Within ML-hybrid DFT (HSE06), CsClO4 (F-43m) is found to have a ΔE_f of -0.6 eV per atom.

Zr_{Er} in RbErZnSe3 (Cmcm) was studied in an ML model of the study of a defect (r2SCAN+rVV10, against HSE06's band edges, with one trapped carrier's self-interaction removed) (remark: further charges may be stable), where its E_f(defect) at E_F = (E_V + E_C)/2 for the most favorable chemical potentials equals 0.1 eV.

Within ML-r2SCAN with HSE06 band edges, the LaH2/Si(001) metal-semiconductor junction, with segregated C (remark: this method failed a lab check) is found to have a Schottky barrier to the conduction band of 0.1 eV.

Within ML-hybrid DFT (HSE06), the HfO2 (31-1) surface (C2/m) (from the bulk band edges) is found to have a valence band maximum below the vacuum level of 8.1 eV.

Within ML-DFT (r2SCAN), the ordered In0.2Al0.8N (130) surface (I-4) is found to have a surface energy σ of 2.5 J/m2.

Within ML-DFT (r2SCAN), Si0.54Sc0.46Ox glass (remark: a learned potential made the glass) is found to have a form. energy of -3.2 eV per atom.

Within ML-DFT (r2SCAN), LaAuOSe (Fmm2) is found to have a ΔE_f of -2.1 eV per atom.

Mg_{P} in NaMgP (P4/nmm) was studied in ML-r2SCAN with HSE06 band edges (remark: further charges may be stable), where its (-/0) defect level above the top of the valence band equals 1.7 eV.

Within ML-r2SCAN on a learned potential's paths, migration of the Pt vacancy in PtPdGe (P4/nmm) (path: the easiest) is found to have an E_m of 1.7 eV.

AlSi2As2O9 (P3m1) was studied in ML-hybrid DFT (HSE06), where its predicted E_gap equals 5.3 eV.

Within ML-DFT (r2SCAN), the Nb3Ir/InGaP2(110) metal-semiconductor junction is found to have an interface energy E_int of 0.6 J/m2.

Tm_{Cd} in Cu2CdGeSe3S (Cm) was studied in ML-hybrid DFT (HSE06) (remark: further charges may be stable; 4f levels left out), where its (0/+) defect level above the top of the valence band equals 1.0 eV.